Predictions of a model fitted to DFT (not simulated directly).

* Be3ZnHg3Te7 (space group P2_1, No. 4): ML-r2SCAN meta-GGA m_h* 0.53 m_e
* Nb4O5(100) [P4_2/nmc]/ZnSnSb2(100) [I-42d] interface: ML-r2SCAN+rVV10 with HSE06 band edges (remark: this method failed a lab check) Φ_Bn 0.30 eV
* BaPt2S3 (space group P41212), In on Pt's site: ML-HSE06 hybrid DFT (remark: further charges may be stable) charge-state transition level (+/0) referenced to the VBM 0.96 eV
* Dy5Au2Bi (space group I4/mcm, No. 140): ML-r2SCAN meta-GGA enthalpy of formation -0.81 eV atom⁻¹
* CoSi2(111) [Fm-3m]/Cu2MgSiS4(110) [Pmn2_1] interface: ML-r2SCAN+rVV10 with HSE06 band edges (remark: this method failed a lab check) Φ_Bn 1.89 eV
* Sr4Mn3ZrO12 (space group Cc, No. 9): ML-r2SCAN+U m_h* 3.8 m_e
* K6Rb2Tm2Sc4SiO21(001) (space group C2/c, No. 15): an ML model of the study of adsorption in HSE06+D4 (starting from r2SCAN's structures) energy of adsorption of hydrogen from D4-corrected HSE06 -0.36 eV
* HfSi2/SiGe(100) Schottky junction: ML-r2SCAN with HSE06 band edges (remark: this method failed a lab check) Φ_Bn 0.59 eV